Surrogate-model predictions (not first-principles results):

Within ML-r²SCAN, LaPdInAl₂ in P4/nmm, #129 is found to have an Im ε_inter at ħω = 0.5 eV of 53.